Estimates for ideal, clean interfaces

* F-43m GaP(110) on Ia-3 Y2O3(110): estimated r²SCAN+rVV10 W_sep 1.52 J m⁻²
* LaCuOS(001) on top of InAs(100): estimated r²SCAN+rVV10 W_sep 1.45 J m⁻²
* Mn3Ga(001) on top of In(101): estimated r²SCAN+rVV10 W_sep 2.25 J m⁻²
* P213 CoSi(110) on Pm-3m RuAl(110): estimated r²SCAN+rVV10 W_sep 4.45 J m⁻²
* P63/mmc Cd(0001) on P6322 Ni3N(0001): estimated r²SCAN+rVV10 W_sep 2.69 J m⁻²
* Nb6C5(021) on top of Tm(10-11): estimated r²SCAN+rVV10 W_sep 3.69 J m⁻²
* Fm-3m Pd(100) on Pbam Y4C5(010): estimated r²SCAN+rVV10 W_sep 3.69 J m⁻²
* P6/mmm SrAg5(0001) on P4/mcc NbTe4(100): estimated r²SCAN+rVV10 W_sep 1.23 J m⁻²
* cubic GeTe(100) on top of MnO2(100): estimated r²SCAN+rVV10 W_sep 0.96 J m⁻²
* IrO2(100) on top of Cu2GeSe3(010): estimated r²SCAN+rVV10 (remark: this method failed a lab check: work of separation) W_sep 1.46 J m⁻²
* Pm-3m LaPd3(110) on Fd-3m YIr2(110): estimated r²SCAN+rVV10 W_sep 3.66 J m⁻²
* HfB2(0001) on top of Y3Ge4(001): estimated r²SCAN+rVV10 W_sep 3.69 J m⁻²
* NdHg(100) on top of MoP2(111): estimated r²SCAN+rVV10 W_sep 2.69 J m⁻²
* Y2BiO2(103) on top of CaF2(110): estimated r²SCAN+rVV10 (remark: this method failed a lab check: work of separation) W_sep 0.87 J m⁻²
* HfGe2(021) on top of Ag2O3(110): estimated r²SCAN+rVV10 (remark: this method failed a lab check: work of separation) W_sep 5.58 J m⁻²
* ZrW2(110) on top of W2B(001): estimated r²SCAN+rVV10 W_sep 5.81 J m⁻²
* TiO2(100) (P4_2/mnm) on top of ThOSe(001): estimated r²SCAN+rVV10 W_sep 0.26 J m⁻²
* ScSi(001) on top of Ru4Si3(001): estimated r²SCAN+rVV10 W_sep 3.16 J m⁻²
* Re(0001) deposited on RuSi(110) (caesium chloride type): estimated r²SCAN+rVV10 (remark: this method has passed no lab check, and failed one on pairs that react) W_sep 4.68 J m⁻²
* ScSb(100) on top of Te2SO7(010): estimated r²SCAN+rVV10 (remark: this method failed a lab check: work of separation) W_sep 0.35 J m⁻²
* P-3m1 Ta2C(10-10) on Pm-3m AuZn(100): estimated r²SCAN+rVV10 W_sep 4.16 J m⁻²
* LaTaO4(100) on top of LaGaO3(100): estimated r²SCAN+rVV10 W_sep 1.61 J m⁻²
* Pnma Pd3B(001) on P4/mcc NbTe4(110): estimated r²SCAN+rVV10 W_sep 1.43 J m⁻²
* hexagonal ZnS(10-10) [4H polytype] on top of Rb2S3(110): estimated r²SCAN+rVV10 W_sep 0.4 J m⁻²